Estimated by a model fitted to DFT

Compound	Functional	Remark	Work of separation [J/m²]
cubic Bi$_2$Sn$_2$O$_7$(110)/cubic PbS(110)	ML-predicted r²SCAN+rVV10	-	0.46
orthorhombic PtSi(100)/rhombohedral Ti$_5$Al$_2$C$_3$(0001)	ML-predicted r²SCAN+rVV10	-	4.39
cubic SrTl(110)/D03 Fe$_3$Al(110)	ML-predicted r²SCAN+rVV10	-	2.24
orthorhombic CrB(111)/tetragonal Cu$_2$HgGeS$_4$(110)	ML-predicted r²SCAN+rVV10	this method failed a lab check: work of separation	1.79
cubic LiBr(100)/rhombohedral Al$_2$O$_3$(11$\bar{2}$3)	ML-predicted r²SCAN+rVV10	-	0.97
hexagonal HfB$_2$(10$\bar{1}$1)/cubic CoO(100)	ML-predicted r²SCAN+rVV10	this method failed a lab check: work of separation	1.84
P63/mmc Zr(10-11) on P-4m2 InGaSb2(001) [zincblende (100)]	ML-predicted r²SCAN+rVV10	this method failed a lab check: work of separation	2.49
Pnma NiGe(011) on Pm-3m LaCd(110)	ML-predicted r²SCAN+rVV10	-	2.74
film of Fe(110) on Zr-ended Zr$_2$SnC(0001)	ML-predicted r²SCAN+rVV10	this method has passed no lab check, and failed one on pairs that react	4.4
monoclinic Ir$_4$Si$_5$(100)/cubic NbRuSb(110)	ML-predicted r²SCAN+rVV10	this method failed a lab check: work of separation	2.82
film of La(001) on B-ended Ta$_2$B(001)	ML-predicted r²SCAN+rVV10	this method has passed no lab check, and failed one on pairs that react	2.79
fcc Pd(110)/cubic Nb$_3$Sn(110)	ML-predicted r²SCAN+rVV10	-	5.6